Estimates, from a fitted model

Columns: ML-estimated band gap [electron volts]; ML-estimated formation enthalpy [eV/atom]; ML-estimated bulk modulus [GPa]; ML-estimated static dielectric constant
SnPtS4: 1.4 -0.46 49 15
LiYb4LuS8: 2.1 -2.2 69 15
W0.6Mo0.4S2: 2.0 -0.9 54 12
AlIn3Re6As18: 0.47 -0.18 120 22
KLa0.4Dy1.6Cl7: 6.1 -2.6 28 8
BiOBr0.17I0.83: 1.7 -1.0 38 39
CuBi1.9Nb0.1O4: 1.7 -1.2 59 24
Y1.45Ti0.55O3: 2.1 -3.8 150 13
AuP2: 1.0 -0.13 90 16
InP0.98Sb0.02: 1.3 -0.34 68 13
BaLiInSe3: 2.5 -1.5 35 12
trigonal CrTeS (P-3m1): 0.48 -0.58 49 18
GdBiSSeO: 0.58 -1.8 67 57
cubic PbTe0.45Se0.35S0.184O0.016 (Fm-3m): 0.34 -0.43 46 310
TlDyS2: 2.0 -1.7 49 24
Ni0.95Co0.05F2: 5.7 -2.3 110 4.8